Machine-learning estimates, not calculations

| formula | symmetry | system | method | result |
|---|---|---|---|---|
| rutile SnO$_2$ | P4$_2$/mnm, no. 136 | N-for-O substitution next to a Si-for-Sn substitution (N$_{\mathrm{O}}$–Si$_{\mathrm{Sn}}$) | ML-HSE06 | pairing energy (N$_{\mathrm{O}}^{0}$ + Si$_{\mathrm{Sn}}^{0}$ → (N$_{\mathrm{O}}$–Si$_{\mathrm{Sn}}$)$^{0}$, positive = bound) 0.12 eV |
| orthorhombic hafnium oxide (HfO$_2$) | Pca2$_1$, no. 29 | Cu-for-Hf substitution next to a Mg-for-Hf substitution (Cu$_{\mathrm{Hf}}$–Mg$_{\mathrm{Hf}}$) | ML-predicted HSE06 | pairing energy (Fermi energy at mid-gap, positive = bound) -0.38 eV |